Surrogate-model predictions

InP (F-43m), Pt migration by the interstitial mechanism, zinc-blende, charge 0 by ML-predicted HSE06 => migration barrier 0.7 eV